Estimates, from a fitted model

For each compound: ML-estimated shear modulus [GPa]; ML-estimated formation enthalpy per atom [eV/atom]
Mn2Nd = 26.7, -0.04
Mg2Si0.49Sn0.5Bi0.0097Sb0.0003 (Fm-3m, cubic) = 39.7, -0.25
Eu3Ni2 = 14.5, -0.19
CdIr2C = 70, 0.11
CsYBeS3 = 20.6, -1.8
La2AlPd9 = 53, -0.72
Y6Ni2Ga = 22.7, -0.41
Mo0.96Ti0.04 = 123, -0.03
Li2BiI2Cl3 = 8.4, -1.2
Y2CrO6 = 48.3, -3.0
Co2Nb3V2Zr = 53, -0.14
Na3FeBrF11 = 12.2, -2.1
CsSrCl3 = 10.7, -2.7
NbTaV = 48.9, -0.06
Ir2TeO6 = 72, -0.9
Eu6Ge2Se11 = 21.0, -1.6